A (010) slab of double perovskite lanthanum magnesium titanate was studied in ML-RPBE, where its adsorption energy of CO by RPBE equals -0.35 eV. Within an ML model of the study of adsorption in HSE06 (starting from r²SCAN's structures), a (211) slab of Al2Rh2Mg in P4/mbm, #127 is found to have an adsorption energy of CO by HSE06 of -1.60 eV. A (102) slab of KSb2Se4 in P-1, #2 was studied in ML-RPBE, where its adsorption energy of C by RPBE equals 4.51 eV. Within an ML model of the study of adsorption in HSE06 (starting from r²SCAN's structures), the (111) surface of Ru2MnAl in Fm-3m is found to have an adsorption energy of CH3 by HSE06 of 0.10 eV. A (110) slab of Al2Fe2Si3 in P42, #77 was studied in an ML model of the study of adsorption in HSE06+D4 (starting from r²SCAN's structures), where its adsorption energy of CO by HSE06+D4 equals -2.05 eV. Within ML-r2SCAN, a (11-23) slab of MnN (manganese mononitride) in P63/mmc, #194 is found to have an adsorption energy of O by r2SCAN of 0.04 eV. Within ML-RPBE, a (110) slab of In3Rh2 in I4/mmm, #139 is found to have an adsorption energy of H by RPBE of -0.13 eV. Within ML-RPBE, a (110) slab of Al5PtZr in P4/mmm, #123 is found to have an adsorption energy of Cl by RPBE of -1.57 eV. Within ML-r2SCAN, a (100) slab of SnHgAg2Te4 in I-42m, #121 is found to have an adsorption energy of F by r2SCAN of 0.19 eV. Within ML-RPBE, a (111) slab of Ru14Re7Mg11Ca3 in P42/nnm, #134 is found to have an adsorption energy of CO by RPBE of -1.95 eV. A (10-10) slab of SrLiP in P63/mmc, #194 was studied in an ML model of the study of adsorption in HSE06+D4 (starting from r²SCAN's structures), where its adsorption energy of C by HSE06+D4 equals 4.12 eV. Within ML-r2SCAN, a (001) slab of Cr3Nb3Ta9N19 in P21/m, #11 is found to have an adsorption energy of H by r2SCAN of -0.71 eV. A (110) slab of PdSn3Ag2Se6 in Fm-3m, #225 was studied in ML-r2SCAN, where its adsorption energy of H by r2SCAN equals -0.07 eV. A (100) slab of Ac2Se3O12 in Pbcn, #60 was studied in ML-RPBE, where its adsorption energy of H by RPBE equals 0.30 eV. A (110) slab of In5Se4 in I4/m, #87 was studied in ML-r2SCAN, where its adsorption energy of NH3 by r2SCAN equals -0.54 eV. The (100) surface of Ti11Sn8Ge8W11 in P-4 was studied in ML-RPBE, where its adsorption energy of OH by RPBE equals -1.56 eV.